Estimated by a model fitted to DFT

| crystal | theory | work of separation [J/m²] |
|---|---|---|
| Cmcm Nb2B3(010) on Pm-3m TmIn3(100) | ML-predicted r2SCAN+rVV10 | 3.6 |
| cubic Na₂Se (111)/orthorhombic SiS₂ (010) junction | ML-predicted r2SCAN+rVV10 | 0.2 |